Estimated by a model fitted to DFT

1. Ni2Ge(001)/trigonal La2O3(0001) interface: surrogate r2SCAN+rVV10 (remark: this method failed a lab check: work of separation) work of separation 1.38 J/m²
2. C2/m Al2O3(100) on Pm-3m RbGeI3(110): surrogate r2SCAN+rVV10 work of separation 0.21 J/m²
3. ThTe(111)/NdPt2(111) interface: surrogate r2SCAN+rVV10 work of separation 3.55 J/m²
4. InTe(111)/Sr3SnO(100) interface: surrogate r2SCAN+rVV10 work of separation 1.57 J/m²
5. Fm-3m ScB12(111) on Fd-3m Ti2C(111): surrogate r2SCAN+rVV10 work of separation 8.55 J/m²
6. TiGa3(101)/Bi2Ru2O7(111) interface: surrogate r2SCAN+rVV10 work of separation 3.04 J/m²
7. Mo3Ge(100)/c-BN(100) interface: surrogate r2SCAN+rVV10 (remark: this method failed a lab check: work of separation) work of separation 3.61 J/m²
8. AuZn(110)/Cs(110) interface: surrogate r2SCAN+rVV10 work of separation 0.96 J/m²
9. Sr3Sn2O7(100)/MgAl2O4(100) interface: surrogate r2SCAN+rVV10 work of separation 1.8 J/m²
10. NiSi2(111)/TiS3(10-1) interface: surrogate r2SCAN+rVV10 (remark: this method failed a lab check: work of separation) work of separation 0.89 J/m²
11. KBr(100)/CaF2(110) interface: surrogate r2SCAN+rVV10 work of separation 0.29 J/m²
12. Bi2O3(010) (bismite type)–Cd(0001) interface: surrogate r2SCAN+rVV10 (remark: this method failed a lab check: a work of adhesion's change between two substrates) work of separation 0.47 J/m²
13. Pr2O2Te(101)/GdNbO4(010) interface: surrogate r2SCAN+rVV10 work of separation 0.71 J/m²
14. I4/mmm MoSi2(001) on Pnma YF3(010): surrogate r2SCAN+rVV10 (remark: this method failed a lab check: work of separation) work of separation 0.38 J/m²
15. Mo(110) on LaGaO3(100) (orthorhombic perovskite structure): surrogate r2SCAN+rVV10 (remark: this method failed a lab check: a work of adhesion's change between two substrates) work of separation 2.49 J/m²
16. Ti3SiC2(0001)/KHoS2(0001) interface: surrogate r2SCAN+rVV10 (remark: this method failed a lab check: work of separation) work of separation 0.43 J/m²
17. P63/mmc Hf2S(0001) on Fm-3m TiN(100): surrogate r2SCAN+rVV10 work of separation 3.15 J/m²
18. MnIr(110)/Mo(100) interface: surrogate r2SCAN+rVV10 work of separation 4.65 J/m²
19. Sr3SnO(100)/InF3(10-11) interface: surrogate r2SCAN+rVV10 (remark: this method failed a lab check: work of separation) work of separation 2.89 J/m²
20. Zn(10-10)/Ni2Si(100) interface: surrogate r2SCAN+rVV10 work of separation 2.98 J/m²
21. Nb(110) on W2C(111) (ζ-Fe2N structure): surrogate r2SCAN+rVV10 (remark: this method has passed no lab check, and failed one on pairs that react) work of separation 4.32 J/m²
22. Zr5Si3(10-10)/Ge2ON2(110) interface: surrogate r2SCAN+rVV10 (remark: this method failed a lab check: work of separation) work of separation 3.32 J/m²
23. YVO4(100) (zircon type)–Sr(001) interface: surrogate r2SCAN+rVV10 (remark: this method failed a lab check: a work of adhesion's change between two substrates) work of separation 1.1 J/m²
24. Al(110)/Sc5Ge3(10-10) interface: surrogate r2SCAN+rVV10 work of separation 2.44 J/m²
25. La2BiO2(103)/V3B4(001) interface: surrogate r2SCAN+rVV10 work of separation 2.14 J/m²
26. V3B4(110)/Si(100) interface: surrogate r2SCAN+rVV10 (remark: this method failed a lab check: work of separation) work of separation 2.69 J/m²
27. LaH2(111)/NiSb2(010) interface: surrogate r2SCAN+rVV10 work of separation 1.52 J/m²
28. ZrPtGe(001)/V3S(100) interface: surrogate r2SCAN+rVV10 work of separation 3.38 J/m²
29. MgSiAs2(101)/cubic CuI(110) interface: surrogate r2SCAN+rVV10 work of separation 0.49 J/m²
30. PdSi(111)/Ag(100) interface: surrogate r2SCAN+rVV10 work of separation 2 J/m²
31. InN(11-20)/TiPtGe(100) interface: surrogate r2SCAN+rVV10 work of separation 3.18 J/m²
32. Ir(111)/CaHBr(001) interface: surrogate r2SCAN+rVV10 (remark: this method failed a lab check: work of separation) work of separation 0.36 J/m²